Estimated by a model fitted to DFT

{"compound": "W(100) (Im-3m)/Ti2InN(0001) (P63/mmc) interface", "method": "ML-estimated r²SCAN+rVV10", "work of separation [J m-2]": 5.1}
{"compound": "V5Si3(100) (I4/mcm)/V(100) (Im-3m) interface", "method": "ML-estimated r²SCAN+rVV10", "work of separation [J m-2]": 4.81}
{"compound": "Bi3Se4(0001) (R-3m)/W(111) (Im-3m) interface", "method": "ML-estimated r²SCAN+rVV10", "work of separation [J m-2]": 2.22}
{"compound": "TbVO4(100) (I41/amd)/BaTiF6(11-20) (R-3m) interface", "method": "ML-estimated r²SCAN+rVV10", "work of separation [J m-2]": 0.51}
{"compound": "Cu(110) (Fm-3m)/Nb3Se4(11-20) (P63/m) interface", "method": "ML-estimated r²SCAN+rVV10", "work of separation [J m-2]": 1.26}
{"compound": "Pnma PbBr2(001) on F-43m InSb(111)A", "method": "ML-estimated r²SCAN+rVV10", "work of separation [J m-2]": 0.38}
{"compound": "TaSe3(10-2) (P21/m)/MgCu2(100) (Fd-3m) interface", "method": "ML-estimated r²SCAN+rVV10", "work of separation [J m-2]": 1.46}
{"compound": "Ta3S2(010) (Aem2)/TaO2(101) (P42/mnm) interface", "method": "ML-estimated r²SCAN+rVV10", "work of separation [J m-2]": 0.68}